Values estimated by a neural network (not first-principles results):

amorphous Si₁₂.₅Ta₁₁.₈Ca₁₀.₅O₆₅.₂ | ML-r²SCAN+rVV10 (remark: a learned potential made the glass) | Young modulus 73 GPa
Gd₄Mo₂Si₅ [Ibam, #72] | ML-r2SCAN | ħω_p 1.90 eV